Machine-learning estimates, not calculations

Calculations on fcc Al(111)/tetragonal TaP(001) with surrogate r2SCAN+rVV10 yield an ideal work of separation (W_sep) of 4.08 J m-2.
Calculations on Fd-3m Fe3O4(100) on I-42d ZnSnAs2(100) with surrogate r2SCAN+rVV10 (remark: this method failed a lab check: work of separation) yield an ideal work of separation (W_sep) of 1.09 J m-2.
With surrogate r2SCAN+rVV10, we obtain for hexagonal Hf5Al3N(10-10)/hexagonal Zr3Al3C5(0001) an ideal work of separation (W_sep) of 2.58 J m-2.
With surrogate r2SCAN+rVV10, we obtain for monoclinic TaAs2(20-1)/orthorhombic Ag3PS4(100) (remark: this method failed a lab check: work of separation) an ideal work of separation (W_sep) of 0.91 J m-2.
With surrogate r2SCAN+rVV10, we obtain for cubic TiIr3(110)/cubic CeO2(111) (remark: this method failed a lab check: work of separation) an ideal work of separation (W_sep) of 2.16 J m-2.
Calculations on fcc Co(100)/B2 ErMg(110) with surrogate r2SCAN+rVV10 yield an ideal work of separation (W_sep) of 3.29 J m-2.
With surrogate r2SCAN+rVV10, we obtain for tetragonal CuAl2(110)/fcc Ag(111) an ideal work of separation (W_sep) of 2.28 J m-2.
With surrogate r2SCAN+rVV10, we obtain for cubic LaS(100)/hexagonal LaSeF(10-10) (remark: this method failed a lab check: work of separation) an ideal work of separation (W_sep) of 1.01 J m-2.
With surrogate r2SCAN+rVV10, we obtain for tetragonal Ta3B2(111)/rutile RuO2(101) an ideal work of separation (W_sep) of 4.77 J m-2.
Calculations on cubic ScAl3(100)/L12 Ni3Si(111) with surrogate r2SCAN+rVV10 yield an ideal work of separation (W_sep) of 3.73 J m-2.
With surrogate r2SCAN+rVV10, we obtain for P4132 Mo3Al2C(110) on P213 RuSi(110) (remark: this method failed a lab check: work of separation) an ideal work of separation (W_sep) of 4.44 J m-2.
With surrogate r2SCAN+rVV10, we obtain for P63/mmc Ti3SiC2(0001) on Pm-3m CoAl(111) an ideal work of separation (W_sep) of 5.04 J m-2.
Calculations on CaFe2O4-type SrY2O4(001)/cubic InAs(110) with surrogate r2SCAN+rVV10 yield an ideal work of separation (W_sep) of 0.67 J m-2.
Calculations on I4/mmm BaO2(110) on F-43m InAs(111)A with surrogate r2SCAN+rVV10 yield an ideal work of separation (W_sep) of 0.56 J m-2.
With surrogate r2SCAN+rVV10, we obtain for cubic Nb3Pt(100)/orthorhombic Sb2S3(100) (remark: this method failed a lab check: work of separation) an ideal work of separation (W_sep) of 2.86 J m-2.
With surrogate r2SCAN+rVV10, we obtain for fcc Cu(100)/monoclinic Ga2Se3(010) (remark: this method failed a lab check: work of separation) an ideal work of separation (W_sep) of 1.37 J m-2.
Calculations on Im-3m Ir3Ge7(100) on P4/nmm CuMnAs(001) with surrogate r2SCAN+rVV10 yield an ideal work of separation (W_sep) of 2.61 J m-2.
Calculations on β-BeO2H2(011)/cubic Li2Te(111) with surrogate r2SCAN+rVV10 yield an ideal work of separation (W_sep) of 0.51 J m-2.
Calculations on hexagonal PdTe(0001)/α-Ti2Se(100) with surrogate r2SCAN+rVV10 yield an ideal work of separation (W_sep) of 3.29 J m-2.
With surrogate r2SCAN+rVV10, we obtain for tetragonal Ni3P(110)/cubic LuPd(111) an ideal work of separation (W_sep) of 2.75 J m-2.
With surrogate r2SCAN+rVV10, we obtain for cubic PdCu3(100)/monoclinic HfSe3(001) (remark: this method failed a lab check: work of separation) an ideal work of separation (W_sep) of 1.47 J m-2.
With surrogate r2SCAN+rVV10, we obtain for cubic RuAl(100)/hexagonal WB2(10-12) an ideal work of separation (W_sep) of 5.57 J m-2.
With surrogate r2SCAN+rVV10, we obtain for fluorite-type PrH2(111)/cubic ZrN(100) an ideal work of separation (W_sep) of 1.53 J m-2.
With surrogate r2SCAN+rVV10, we obtain for NiAl(110) deposited on TiSi2(001) (C54 structure) (remark: this method has passed no lab check, and failed one on pairs that react) a separation work of 3.17 J m-2.
Calculations on orthorhombic SiSe2(010)/cubic BaZrO3(100) with surrogate r2SCAN+rVV10 yield an ideal work of separation (W_sep) of 0.4 J m-2.
Calculations on Au(111) deposited on TiO2-terminated BaTiO3(001) (cubic perovskite type) with surrogate r2SCAN+rVV10 (remark: this method failed a lab check: a work of adhesion's change between two substrates) yield a separation work of 0.85 J m-2.
With surrogate r2SCAN+rVV10, we obtain for bcc Mo(110)/orthorhombic TlF(100) (remark: this method failed a lab check: work of separation) an ideal work of separation (W_sep) of 0.82 J m-2.
Calculations on C15 HfMo2(110)/monoclinic Cu2GeS3(010) with surrogate r2SCAN+rVV10 (remark: this method failed a lab check: work of separation) yield an ideal work of separation (W_sep) of 3.63 J m-2.
With surrogate r2SCAN+rVV10, we obtain for tetragonal Ta2Se(001)/tetragonal AgGaSe2(110) (remark: this method failed a lab check: work of separation) an ideal work of separation (W_sep) of 0.35 J m-2.
With surrogate r2SCAN+rVV10, we obtain for bcc Li(100)/α-V3S(110) an ideal work of separation (W_sep) of 1.56 J m-2.
With surrogate r2SCAN+rVV10, we obtain for hexagonal MoN(11-20)/monoclinic Pt3Si(11-1) an ideal work of separation (W_sep) of 3.74 J m-2.
With surrogate r2SCAN+rVV10, we obtain for tetragonal Cu2CdSiTe4(001)/orthorhombic Na2PtO2(001) an ideal work of separation (W_sep) of 0.47 J m-2.